At the ML-r2SCAN+rVV10 level, Ca2La2NiTe3 (space group Cmmm) shows a plasma frequency of 1.51 eV.
At the ML-r²SCAN level, Pu5Pd3 (space group I4/mcm) shows a plasma frequency of 1.74 eV.